Machine-learning estimates, not calculations

crystal & method & remark & ideal work of separation (W$_{sep}$) [J/m2] \\
\hline
film of orthorhombic Sc$_{2}$Se$_{3}$(001) on cubic ZnSe(110) & estimated r2SCAN+rVV10 & - & 0.96 \\
P4/mmm PdHg(111) on Pmmn TaNi3(001) & estimated r2SCAN+rVV10 & - & 3.34 \\
Pnma IrGe(011) on C2/c Nb2O5(100) & estimated r2SCAN+rVV10 & this method failed a lab check: work of separation & 0.8 \\
film of orthorhombic PtGe$_{2}$(101) on zircon-type HfSiO$_{4}$(100) & estimated r2SCAN+rVV10 & this method failed a lab check: work of separation & 0.79 \\